Surrogate-model predictions

Calculations on Fe migration by the interstitial mechanism in InGaAs2 (space group P-4m2) (ordered zinc-blende, charge 0) with ML-predicted r2SCAN yield a migration barrier of 0.29 eV.
With ML-predicted HSE06, we obtain for diffusion of calcium-site scandium via calcium vacancies in fluorite-type calcium difluoride (-1 charge state) a migration barrier of 2.46 eV.
With estimated r2SCAN, we obtain for diffusion of interstitial manganese in zircon-type hafnium(IV) silicate (+4 charge state) a migration barrier of 0.85 eV.
Calculations on As migration by the vacancy mechanism in SiO2 (space group P3221) (α-quartz, on O's site, paired with a vacancy of O, charge -1) with estimated r2SCAN yield a migration barrier of 4.59 eV.
Calculations on vanadium migration by the interstitial mechanism in HfO2 (space group Pca21) (polar orthorhombic, charge 0) with ML-predicted r2SCAN yield a migration barrier of 2.26 eV.
With ML-estimated r2SCAN, we obtain for Se migration by the vacancy mechanism in AlAs (space group F-43m) (zinc-blende, on As's site, paired with a vacancy of As, charge +2) a migration barrier of 2.55 eV.
With ML-r2SCAN, we obtain for P migration by the vacancy mechanism in Y2O3 (space group Ia-3) (bixbyite, on O's site, paired with a vacancy of O, charge +1) a migration barrier of 1.95 eV.
Calculations on Pd migration by the interstitial mechanism in ZnTe (space group F-43m) (zinc-blende, charge +2) with surrogate r2SCAN yield a migration barrier of 0.61 eV.
With surrogate r2SCAN, we obtain for diffusion of nitrogen-site zinc via nitrogen vacancies in WC-type tantalum(III) nitride a migration barrier of 4.85 eV.
With estimated HSE06, we obtain for diffusion of interstitial cobalt in β-gallium sesquioxide (+2 charge state) a migration barrier of 0.33 eV.
With surrogate r2SCAN, we obtain for diffusion of interstitial aluminum in elemental silicon (-1 charge state) a migration barrier of 1.03 eV.
Calculations on diffusion of carbon-site tantalum via carbon vacancies in 3C-carborundum (+2 charge state) with ML-estimated HSE06 yield a migration barrier of 6.05 eV.
With ML-estimated r2SCAN, we obtain for diffusion of oxygen-site sulfur via oxygen vacancies in tetragonal zirconium(IV) oxide (+2 charge state) a migration barrier of 1.49 eV.
With ML-estimated HSE06, we obtain for diffusion of interstitial arsenic in rutile germanium(IV) oxide (-1 charge state) a migration barrier of 1.02 eV.
With ML-estimated r2SCAN, we obtain for diffusion of interstitial helium in elemental rhodium a migration barrier of 0.45 eV.
Calculations on Bi migration by the interstitial mechanism in ZnSe (space group F-43m) (zinc-blende, charge +1) with estimated HSE06 yield a migration barrier of 0.88 eV.
With ML-estimated r2SCAN, we obtain for diffusion of gallium-site boron via gallium vacancies in gallium monophosphide (-3 charge state) a migration barrier of 2.23 eV.
Calculations on diffusion of interstitial chlorine in magnesium monoxide (+1 charge state) with surrogate HSE06 yield a migration barrier of 1.61 eV.
With surrogate r2SCAN, we obtain for W migration by the vacancy mechanism in NiSi (space group Pnma) (orthorhombic, on Ni's site, paired with a vacancy of Ni) a migration barrier of 2.54 eV.
With ML-predicted r2SCAN, we obtain for diffusion of oxygen-site selenium via oxygen vacancies in wurtzite beryllium monoxide (+2 charge state) a migration barrier of 3.41 eV.
With ML-predicted r2SCAN, we obtain for diffusion of carbon-site manganese via carbon vacancies in rock-salt tantalum(IV) carbide a migration barrier of 4.28 eV.
With surrogate HSE06, we obtain for diffusion of interstitial oxygen in ordered zinc-blende SiGe (-2 charge state) a migration barrier of 1.85 eV.
Calculations on diffusion of interstitial bismuth in gallium mononitride (+5 charge state) with estimated r2SCAN yield a migration barrier of 2.21 eV.
Calculations on Sb migration by the interstitial mechanism in Y3Al5O12 (space group Ia-3d) (garnet, charge -1) with ML-predicted HSE06 yield a migration barrier of 0.7 eV.
With ML-estimated r2SCAN, we obtain for Si migration by the interstitial mechanism in WSe2 (space group P63/mmc) (bulk 2H, charge +2) a migration barrier of 1.27 eV.
Calculations on diffusion of interstitial oxygen in diamond-cubic carbon (neutral) with ML-r2SCAN yield a migration barrier of 3.19 eV.
Calculations on diffusion of interstitial hafnium in zircon-type ZrSiO<sub>4</sub> (+4 charge state) with ML-HSE06 yield a migration barrier of 1.46 eV.
Calculations on Re migration by the vacancy mechanism in YOF (space group R-3m) (rhombohedral, on Y's site, paired with a vacancy of Y, charge -4) with ML-estimated r2SCAN yield a migration barrier of 3.07 eV.
With ML-predicted r2SCAN, we obtain for diffusion of interstitial manganese in rutile tin(IV) oxide (+1 charge state) a migration barrier of 0.45 eV.